Estimates, from a fitted model

# ML-estimated Debye temperature Θ_D [K]; ML-estimated highest phonon frequency [wavenumbers]; ML-estimated bulk modulus [GPa]; ML-estimated thermal conductivity λ [W/(m K)]; ML-estimated elastic modulus [gigapascals]
HfSiRu2: 434 270 245 9.8 310
KSmGeO4: 371 800 80 2.50 90
ErBiSb: 185 150 61 12.4 77
Zn2SiGeP4: 444 480 88 20.0 130
Eu0.66Ba0.34O: 320 250 91 1.89 120
monoclinic K2Sb2Au2Se6 (C2/m, #12): 140 240 19.7 0.62 25
cubic CuRh2Se3.86Te0.14 (Fd-3m, #227): 197 270 97 2.08 63
orthorhombic La3(B3Fe4)2 (Fmmm, #69): 420 590 143 7.6 200
Lu0.92Sc0.08MnSi: 341 350 111 3.44 160
Au2Hf: 214 150 167 10.9 130
SrSi3: 414 410 60 10.3 100
BaBi2Ru2: 168 230 60 4.45 72
Fe2Pr: 241 240 82 8.7 78
Sr3Co9Al3Pd8: 292 310 113 20.7 120
Fe0.55Ni0.45: 400 290 160 93 170
GaAs0.83P0.17: 353 350 77 12.0 120